Rough figures, taken from calculations and perturbed at random

approximate HSE06 hybrid DFT gives Si on Ga's site next to Sn on Ga's site in zinc-blende GaAs (space group F-43m) an E_bind ((Si_Ga-Sn_Ga)²⁺ formed from Si_Ga⁺ + Sn_Ga⁺, > 0 is attractive) of -0.49 eV. approximate HSE06 hybrid DFT predicts that Be on Ga's site next to Ga on Sb's site in zinc-blende GaSb (space group F-43m) has an E_bind ((Be_Ga-Ga_Sb)³⁻ formed from Be_Ga⁻ + Ga_Sb²⁻, > 0 is attractive) of -0.91 eV. approximate HSE06 hybrid DFT predicts that a S–C defect pair (S_O–C_O) in β-Ga₂O₃ (space group C2/m) (remark: C_O–S_O(+4) may not be converged; the host may rearrange around C_O–S_O(+4)) has an E_bind ((C_O-S_O)⁴⁺ formed from C_O⁴⁺ + S_O⁰, > 0 is attractive) of -0.49 eV. approximate HSE06 hybrid DFT predicts that Sc on Ti's site next to Sc on Ti's site in tetragonal SrTiO3 (space group I4/mcm) (remark: sensitive to the host's soft mode; the perfect host can distort, which the reference lacks) has an E_bind ((Sc_Ti-Sc_Ti)²⁻ formed from Sc_Ti⁻ + Sc_Ti⁻, > 0 is attractive) of -0.38 eV.